Surrogate-model predictions.

Compound; Symmetry; Case; Method; Remark; Result
PdNb2Si2; #12; -; ML-r2SCAN; -; colour CIELAB (L*) 76.8
P63/mmc Hf(0001) on P42/mnm MgSb2O6(001); -; -; ML-r2SCAN+rVV10; -; shortest distance across 1.99 Å
Mg6GeO8; #225; -; ML-HSE06; -; birefringence 0.000
NiY2As4Si3; #115; -; ML-r2SCAN; -; least unscreened plasma energy over polarisations 1.44 eV
Mn2HoO5; #55; -; ML-r2SCAN+U; -; Poisson ratio 0.281
Rb2Be2Si2O7; P-31m; at 300 K; ML-r2SCAN; -; median lifetime (heat carriers) 6.3 ps
MgSmBa2N3; #7; at 300 K; ML-r2SCAN; -; frequency below which heat is carried (50%) 42.6 cm-1
Y6AgAl; I4/mmm; -; ML-r2SCAN; -; hydrostatic bulk modulus 50 GPa
VPb2O3; #164; -; ML-r2SCAN+U; -; lead of parallel spins over the best other order -2 meV per magnetic atom
RhNb2Si2; #12; -; ML-r2SCAN; -; interband ε2 (1.25 eV) 32.3
Ga3Sb; #139; -; ML-r2SCAN; -; estimated band gap with spin-orbit coupling 0.00 eV
Ra2BSe4; #11; -; ML-r2SCAN+rVV10; -; transverse sound speed 1.61 km/s
ordered Mg0.5Zn0.5Te; #8; Te self-interstitial, in the growth that favours it most; ML-r2SCAN+rVV10 with HSE06 band edges; further charges may be stable; formation energy with Fermi level at valence band top (charge 0) 1.81 eV
ordered Hf1.5Zr0.5Al2GaIr; #156; -; ML-r2SCAN; -; reflectance (dip in reflectance) 46.3 %
In11Cs8I; #167; -; ML-r2SCAN+rVV10; -; electron density of states mass 2.06 m_e
ReRh3; #223; -; ML-r2SCAN; -; Poisson ratio 0.289
PbKPS4; #62; neutral K vacancy, K-rich; ML-r2SCAN; -; unrelaxed formation energy 4.25 eV
InIrAgTi; #216; -; ML-r2SCAN; -; hydrostatic bulk modulus 162 GPa
K2LiMnAs2; Ibam; -; ML-r2SCAN+rVV10; -; elastic constant (C66) 15.8 GPa
PtMg2Sc; #216; -; ML-r2SCAN; -; interband ε2 (1.25 eV) 15.3
GaYBa2O5; #74; at 300 K; ML-r2SCAN; -; frequency below which heat is carried (90%) 318 cm-1
Hg2RbO2; #12; -; ML-r2SCAN; -; cohesive energy 2.27 eV/atom
In2LaGe2; #164; -; ML-r2SCAN; -; reflectance (650 nm) 53.7 %
CuAu2Ni; #83; -; ML-r2SCAN; -; log moment slope with log volume 5.01
Re3FeO12; #176; -; ML-r2SCAN+U; -; volume 16.5 Å³ per atom
V3TiHf2N3O21; #14; -; ML-r2SCAN+rVV10; -; log moment slope with log volume 0.16
Ge2IrAu; #139; -; ML-r2SCAN; -; resistivity times mean free path along worst axis 18.8 ×10⁻¹⁶ Ω m²
amorphous 89GeO2-11PbO (mol%); -; -; ML-r2SCAN+rVV10; a learned potential made the glass; mean coordination of the cations 4.27
Pd2TeO6; #12; -; ML-r2SCAN+rVV10; -; gap slope with pressure -11 meV/GPa
FeVTaGe3; #156; -; ML-r2SCAN; -; resistivity times mean free path 32.1 ×10⁻¹⁶ Ω m²
Na4IrO5; P3c1; -; ML-r2SCAN; -; electron Frohlich coupling 6.2
HoBi2O4Br; P4/mmm; -; ML-r2SCAN; -; hole polaron mass 1.65 m_e